# A fitted model's guesses (not simulated directly)

ML-r2SCAN+rVV10 run on Mg1 Na2 S2 (Ibam, #72) finished: n-type DOS effective mass = 0.29 m_e
ML-r2SCAN run on Ba1 Cl2 Mo2 O10 (P-1, #2) finished: n-type DOS effective mass = 9.0 m_e
ML-r2SCAN+U run on BaCr2VO6 (C2/m) finished: n-type DOS effective mass = 6.8 m_e
ML-r2SCAN+rVV10 run on La6YBiO12 (R-3) finished: n-type DOS effective mass = 4.0 m_e
ML-r2SCAN+U run on Fe1 K1 O8 P2 (P-1, #2) finished: n-type DOS effective mass = 14.7 m_e
ML-r2SCAN run on As2 Gd1 Na1 S6 (P-1, #2) finished: n-type DOS effective mass = 3.3 m_e
ML-r2SCAN+U run on Ge1 Li1 O5 U1 (C2/c, #15) finished: n-type DOS effective mass = 5.6 m_e
ML-r2SCAN+rVV10 run on Fr2Pt3USe6 (Fmmm) finished: n-type DOS effective mass = 1.99 m_e
ML-r2SCAN+rVV10 run on Br2 O1 U1 (Cmcm, #63) finished: n-type DOS effective mass = 6.4 m_e
ML-r2SCAN run on Ca1 Cd1 P4 Si2 (Pnnm, #58) finished: n-type DOS effective mass = 0.75 m_e
ML-r2SCAN+U run on K2 Ni1 O8 W2 (P-1, #2) finished: n-type DOS effective mass = 10.8 m_e
ML-r2SCAN run on Cs3 O9 U2 Y1 (P-3m1, #164) finished: n-type DOS effective mass = 29 m_e
ML-r2SCAN run on F9 Fr2 La1 Se1 (Imm2, #44) finished: n-type DOS effective mass = 6.4 m_e
ML-r2SCAN run on Cd1 K1 O5 Pb1 Sb1 (P-1, #2) finished: n-type DOS effective mass = 0.87 m_e
ML-r2SCAN run on In1 S3 Y1 Zn1 (Pnma, #62) finished: n-type DOS effective mass = 1.60 m_e
ML-r2SCAN+rVV10 run on Be1 Er1 F8 In1 (P4_2/nmc, #137) finished: n-type DOS effective mass = 0.67 m_e
ML-r2SCAN+rVV10 run on Ni1 Rb2 Te2 (Immm, #71) finished: n-type DOS effective mass = 2.9 m_e
ML-r2SCAN+rVV10 run on Br1 H1 Se1 U1 (R3m, #160) finished: n-type DOS effective mass = 4.6 m_e
ML-r2SCAN run on Be8 K20 O35 Pb17 (P321, #150) finished: n-type DOS effective mass = 1.32 m_e
ML-r2SCAN+rVV10 run on Ag3 C2 O6 (P-1, #2) finished: n-type DOS effective mass = 5.6 m_e
ML-r2SCAN+U run on Cr1 Lu1 O4 Zn1 (Imma, #74) finished: n-type DOS effective mass = 0.55 m_e
ML-r2SCAN run on Al1 H6 K2 Na1 (R-3m, #166) finished: n-type DOS effective mass = 0.48 m_e
ML-r2SCAN+rVV10 run on F8 Ge2 Re1 (P-1, #2) finished: n-type DOS effective mass = 14.1 m_e
ML-r2SCAN+rVV10 run on Br6 Na2 U1 (P-31m, #162) finished: n-type DOS effective mass = 14.8 m_e
ML-r2SCAN+rVV10 run on Br6 Cs1 In1 Sn1 (P312, #149) finished: n-type DOS effective mass = 0.91 m_e
ML-r2SCAN run on AgTiF7 (Pnma) finished: n-type DOS effective mass = 8.9 m_e
ML-r2SCAN+U run on Cu1 O16 P4 Zn5 (P2_1, #4) finished: n-type DOS effective mass = 15.0 m_e
ML-r2SCAN+rVV10 run on Hg1 I4 Sr2 (R-3m, #166) finished: n-type DOS effective mass = 1.93 m_e
ML-r2SCAN run on Al11 N1 O15 (P1, #1) finished: n-type DOS effective mass = 0.39 m_e
ML-r2SCAN+rVV10 run on Br12 Cl4 Li3 Na9 Zn2 (P3, #143) finished: n-type DOS effective mass = 0.44 m_e
ML-r2SCAN run on Ba1 F7 Sb1 (P2_1/c, #14) finished: n-type DOS effective mass = 0.99 m_e
ML-r2SCAN run on Ca2 Cs3 O6 Pa1 (C2/m, #12) finished: n-type DOS effective mass = 2.16 m_e